Every entry in this file is a machine-learned estimate of what the listed functional would return, not a calculated or measured result. Some random noise has been added.

The ML-DFT-r2SCAN data give the interface segregation energy (lowest-energy interface site minus semiconductor bulk site) for an interface between HfGe2 and Si(110) containing Te on the Si sublattice (remark: an idealized interface) as about -2.22 eV.
Next is Sn(100)/MoSi-terminated A15-type Mo3Si(001) with 3.2 atoms/nm² of N between film and substrate (remark: not checked against measurements), where ML-DFT-r2SCAN puts the relaxed separation energy per unit area at about 1.3 J/m^2.
According to ML-r2SCAN+rVV10, the work of separation after relaxation for an interface holding 1/4 ML of Si between Ag(111) and ZrO2(111) (baddeleyite type) (remark: this method failed a lab check: a work of adhesion's change between two substrates) equals 0.78 J/m^2.
System: the Ga_{W}–P_{S} center in 2H-tungsten disulfide; functional: ML-DFT-HSE06; binding energy (positive if they attract) (between neutral defects): 0.37 eV.
Our ML-r2SCAN+rVV10 estimate of the interfacial work of separation (both surfaces relaxed, impurity retained by the one that binds it more strongly) for Sn(100) in contact with rock salt-type TaC(001) across an interface containing 10.1 atoms/nm² of S (remark: this method has passed no lab check, and failed one on pairs that react) is 0.7 J/m^2.
For the segregation energy (dopant energy at the best interface site minus that inside the semiconductor) for the H interstitial at the junction of Zr5Si3 and Ge(110) (remark: an idealized interface), the ML-DFT-r2SCAN value is -1.59 eV.
For a system consisting of one Zr atom in an interstitial position at the amorphous Y2O3/Si(001) interface (remark: an idealized interface; a learned potential made the glass), the ML-DFT-r2SCAN best-site segregation energy is about -2.13 eV.
What does ML-DFT-HSE06 give for the association energy for neutral defects (energy released on pairing) of the Se-H pair (Se_O–H_i) in monoclinic hafnium(IV) oxide? 0.0 eV.
System: Al on Ge's site next to interstitial Ag in alpha-quartz GeO2 (P3121); functional: ML-DFT-HSE06; E_bind (neutral pair from neutral constituents, positive if bound): 4.6 eV.
According to ML-DFT-r2SCAN, the segregation energy (negative when the best interface site is more stable than a site inside the semiconductor) for an interstitial Zr atom in the interfacial region of amorphous Sc0.9Hf0.1O1.55/Si(001) (remark: an idealized interface; a learned potential made the glass) equals -2.71 eV.
When Au at an interstitial site at the interface between CaGe and Ge(110) (remark: an idealized interface) is treated with ML-DFT-r2SCAN, the minimum segregation energy (interface minus semiconductor interior, at the most favourable site) is about -1.72 eV.
The ML-r2SCAN+rVV10 result for the work of separation of the W(110)/Ta-terminated TaN(10-12) (tungsten carbide type) interface after the addition of B at 3.5 atoms per nm² (remark: this method has passed no lab check, and failed one on pairs that react) is about 5.53 J/m^2.
